* SrTiN2 (001) (P4/nmm) on a Cr2AlC (0001) (P63/mmc) substrate: ML-r2SCAN+rVV10 (remark: this method failed a lab check) work of separation per unit area 1.7 J/m^2
* As3 Ge2 Na3 P2 Sr2 in No. 2, antimony incorporated on the germanium sublattice (Sb_Ge): ML-HSE06 (remark: further charges may be stable) (0/1+) level relative to the valence band maximum 1.0 eV
* BaCu4S3 (011) (Cmcm) on a SrCuAs (0001) (P63/mmc) substrate: ML-r2SCAN+rVV10 (remark: this method failed a lab check) work of separation per unit area 1.3 J/m^2
* CuBSe2 (110) (I-42d)/ZrO2 (001) (P42/nmc): ML-r2SCAN+rVV10 with HSE06 band edges valence band offset (film relative to the substrate) 3.7 eV
* Br10 Ni1 Sc6 in No. 2, (001) face: ML-r2SCAN+rVV10 ionisation energy 4.1 eV
* TiAl3/Si (111) interface, with interfacial Zn: ML-r2SCAN with HSE06 band edges (remark: this method failed a lab check) Schottky barrier to the conduction band 0.5 eV
* Ag3AsSe4 in P2, Ag migration by the vacancy mechanism, path: the easiest: ML-r2SCAN on a learned potential's paths migration energy barrier 0.3 eV
* CaSiO3 in C2/c, interstitial H: an ML model of the study of a defect (r2SCAN, against HSE06's band edges) (remark: further charges may be stable) defect formation energy at mid-gap under the most favorable growth conditions 1.1 eV
* Ge2OClF in Cmme: ML-HSE06 predicted bandgap energy 3.4 eV
* CdO (100) (Fm-3m) covered by ScSe (100) (Fm-3m): ML-r2SCAN+rVV10 with HSE06 band edges (remark: this method failed a lab check) Schottky barrier to the conduction band -1.1 eV
* InAg4IrF10 in Cmcm: ML-HSE06 predicted bandgap energy 2.0 eV
* iron diselenide in No. 58, phosphorus incorporated on the selenium sublattice (P_Se): ML-r2SCAN with HSE06 band edges (remark: further charges may be stable) (1−/0) level relative to the valence band maximum 0.7 eV
* HfAl8In10Co3 in P-3m1: ML-r2SCAN G-modulus 36 GPa
* NaGaGeO4 in Pna21, (010) surface: ML-r2SCAN ionisation energy 6.7 eV
* Fe1 Ge1 Rh2 in No. 63: ML-HSE06 predicted bandgap energy 0.0 eV
* Pt3Sr on amorphous ZrO2: ML-r2SCAN (remark: a learned potential made the glass) W_sep (unrelaxed) 2.1 J/m^2
* Bi1 Mg6 O33 V15 in No. 166: ML-r2SCAN, quasi-harmonic to first order mean linear thermal expansion coefficient at room temperature from r2SCAN 6 ppm/°C
* Al1 C2 Nb3 in No. 194: ML-r2SCAN (remark: without LO-TO splitting) highest phonon wavenumber at q = 0 (without LO–TO splitting) 652 cm⁻¹
* Cr5 Ge3 in No. 123, migration of the chromium vacancy, path: the easiest: ML-r2SCAN on a learned potential's paths migration energy barrier 1.1 eV
* Ge1 O6 W1 Zn1 in No. 149: ML-r2SCAN ε∞ (r2SCAN) 4.9
* Ga1 In1 S5 Sr2 in No. 36: ML-r2SCAN predicted bandgap energy 2.3 eV
* SrTiN2 (001) (P4/nmm) covered by TiAlN2 (001) (P4/mmm) [rock salt (100)]: ML-r2SCAN+rVV10 with HSE06 band edges (remark: this method failed a lab check) Schottky barrier to the conduction band -0.1 eV
* Ba2 Ni3 O8 in No. 12, (110) face, from the bulk band edges: ML-HSE06 ionisation energy 4.9 eV
* cadmium(II) selenide in No. 216, lithium incorporated on the cadmium sublattice (Li_Cd): ML-HSE06 (remark: further charges may be stable) (1−/0) level relative to the valence band maximum 0.1 eV